Estimates, from a fitted model

Columns: ML-estimated maximum zone-centre phonon frequency [cm⁻¹]; ML-estimated Debye temperature [kelvin]; ML-estimated melting temperature [K]; ML-estimated compression modulus [GPa]; ML-estimated room-temperature thermal conductivity [W/m·K]
SrCaAl₄O₈ = 920 560 2000 101 3.0
YSnBiO₅ = 717 400 1700 122 2.0
NaLaTe₂ = 149 180 1400 28.0 1.6
Co(MnO₄)₂ = 954 340 750 31.8 3.5
Eu3Co4Ge4 = 286 260 1400 76 9
Ca₂BrN = 425 370 1700 63 3.7
Na₃YGe₃Se₃N₄ = 786 310 1200 56 2.1
Zn₀.₉₂Mg₀.₀₈Sb₂O₄ = 716 250 1000 47.3 1.8
AgNi₄GaS₈ = 404 320 1200 93 2.3
NbAg₃Se₄ = 289 160 1100 23.1 1.0
Li₂PtSiO₄ = 952 450 1400 101 4.5
RbPtCl₅ = 367 140 580 13.9 0.9
Ge₀.₉₅Tl₀.₀₅ = 290 300 810 67 9
Sn₂H₆S = 2493 180 330 8.6 3.3
Rb₂BaMo₂O₈ = 918 250 1300 35.3 1.4
AgMgO₂.₀₅Ni₀.₀₁ = 584 420 1600 121 6.5